Surrogate-model predictions

Within estimated r2SCAN+rVV10, La(111) deposited on InTaO4(−111) (remark: this method failed a lab check: a work of adhesion's change between two substrates) is found to have a work of separation W_sep of 2.9 J m⁻². Within estimated r2SCAN+rVV10, Ca(001) on BaO(001) (rock salt structure) (remark: this method failed a lab check: a work of adhesion's change between two substrates) is found to have a work of separation W_sep of 0.9 J m⁻².